Neural-network predictions for possibly hypothetical materials (not simulated directly):

formula	space group	system	functional	remark	result
Mg (10-10)/AuZn (110)	-	-	ML-r2SCAN+rVV10	this method failed a lab check	interfacial work of separation 1.96 J m⁻²
crystalline CuRh gate on ZrO<sub>2</sub>	-	-	ML-DFT (r2SCAN)	a learned potential made the glass; this method failed a lab check	effective metal work function 4.70 eV
Hf(TeO3)2	P21/c	-	ML-DFT (r2SCAN)	-	ion-clamped dielectric constant (r²SCAN) 3.83
Rb3CeF7	Cm	-	ML-hybrid DFT (HSE06)	-	estimated band gap 5.12 eV
monolayer h-BN on Sc(10-10)	-	-	ML-r2SCAN+rVV10 with HSE06 band edges	this method failed a lab check	n-type Schottky barrier 1.56 eV
Sc-Ir-Pd compound Sc<sub>4</sub>IrPd<sub>2</sub>	#166	-	ML-DFT (r2SCAN)	-	elastic shear modulus 45.4 GPa
ZrB12 on ZnO(000-1)	-	-	ML-r2SCAN with HSE06 band edges	this method failed a lab check	n-type Schottky barrier -0.24 eV
BaMg2O3	Cmc21	-	ML-PBE0	-	static ε<sub>r</sub> 11.8
Sb<sub>2</sub>B<sub>4</sub>O<sub>8</sub>(C<sub>2</sub>O<sub>4</sub>)	#2	-	ML-hybrid DFT (HSE06)	-	estimated band gap 3.85 eV
Ba<sub>2</sub>Ca<sub>4</sub>Y<sub>3</sub>Sc<sub>3</sub>O<sub>15</sub>	#194	temp. 300 K	ML-DFT (r2SCAN)	-	lattice contribution to thermal conductivity in the isotopically pure limit 3.05 W/mK
CeAsO (105)	#139	-	ML-RPBE	-	N adsorption energy (RPBE) 0.92 eV
In0.875Ga0.125As/In0.6875Al0.3125As on InP(001)	-	-	ML-HSE06 with spin–orbit coupling	this method failed a lab check	valence band offset (In<sub>0.875</sub>Ga<sub>0.125</sub>As relative to In<sub>0.6875</sub>Al<sub>0.3125</sub>As) 0.22 eV